A fitted model's guesses for materials that may not exist.

| Crystal | Space group | System | Functional | Valence band maximum below the vacuum level [eV] |
|---|---|---|---|---|
| (11-1) monoclinic yttrium scandium sulfide YScS<sub>3</sub> surface | #15 | from the bulk band edges | ML-r²SCAN | 6.16 |
| Mg5MnSe6 | C2/m | (20-1) surface, from the bulk band edges | ML-r²SCAN | 4.98 |
| (10-11) trigonal BaSr<sub>2</sub>MgSi<sub>2</sub>O<sub>8</sub> surface | #164 | from the bulk band edges | ML-HSE06 | 5.35 |
| (131) orthorhombic strontium yttrium gold sulfide SrYAuS<sub>3</sub> surface | #63 | from the bulk band edges | ML-HSE06 | 5.09 |
| Zn4Te3Se | P-43m | (100) surface, from the bulk band edges | ML-r2SCAN+rVV10 | 5.26 |
| Ca2Sn | Pnma | (100) surface, from the bulk band edges | ML-HSE06 | 2.44 |
| HgCd2Zn2Se5 | I-4m2 | (112) surface, from the bulk band edges | ML-HSE06 | 6.03 |
| (10-10) trigonal barium strontium osmium oxide Ba<sub>3</sub>SrOs<sub>2</sub>O<sub>9</sub> surface | #164 | from the bulk band edges | ML-r²SCAN | 2.46 |
| BaSc2InBiS7 | P-1 | (-111) surface, from the bulk band edges | ML-HSE06 | 6.12 |
| (100) monoclinic Li<sub>3</sub>Co<sub>3</sub>Ge<sub>6</sub>O<sub>16</sub> surface | #4 | from the bulk band edges | ML-r²SCAN | 5.47 |
| Ra₂CoMoO₆ | Fm3̄m, cubic | (100) slab, from the bulk band edges | ML-r2SCAN+U | 3.44 |
| (001) triclinic Cs<sub>4</sub>MnP<sub>2</sub>S<sub>8</sub> surface | #2 | from the bulk band edges | ML-HSE06 | 4.60 |
| (001) orthorhombic Cd<sub>3</sub>NI<sub>3</sub> surface | #21 | from the bulk band edges | ML-r2SCAN+rVV10 | 6.07 |
| (001) tetragonal In<sub>2</sub>AgBi<sub>3</sub>Sb<sub>4</sub>S<sub>14</sub> surface | #119 | from the bulk band edges | ML-HSE06 | 5.75 |
| (10-1) monoclinic AuSbO<sub>4</sub> surface | #15 | from the bulk band edges | ML-r²SCAN | 7.96 |
| (01-1) triclinic C<sub>16</sub>H<sub>14</sub>O<sub>4</sub>S<sub>2</sub> surface | #2 | from the bulk band edges | ML-HSE06 | 5.81 |
| CrS2 | Pa-3 | (100) surface, from the bulk band edges | ML-HSE06 | 5.95 |
| (001) orthorhombic cesium scandium antimonide Cs<sub>3</sub>ScSb<sub>2</sub> surface | #72 | from the bulk band edges | ML-HSE06 | 1.86 |
| (11-22) hexagonal cesium niobium oxide CsNbO<sub>2</sub> surface | #194 | from the bulk band edges | ML-r²SCAN | 2.19 |
| rhombohedral hafnium(IV) selenide (HfSe<sub>2</sub>) | #166 | (0001) slab, from the bulk band edges | ML-HSE06 | 6.06 |
| (100) tetragonal BC<sub>2</sub>P surface | #122 | from the bulk band edges | ML-r²SCAN | 6.19 |
| (10-10) trigonal beryllium zinc gallium sulfide Be<sub>3</sub>Zn<sub>9</sub>Ga<sub>14</sub>S<sub>32</sub> surface | #156 | from the bulk band edges | ML-r²SCAN | 5.65 |
| tetragonal magnesium tin nitride (MgSnN<sub>2</sub>) | #122 | (101) slab, from the bulk band edges | ML-r²SCAN | 5.42 |
| (010) triclinic strontium cadmium indium oxide Sr<sub>15</sub>CdIn<sub>16</sub>O<sub>40</sub> surface | #1 | from the bulk band edges | ML-r²SCAN | 5.19 |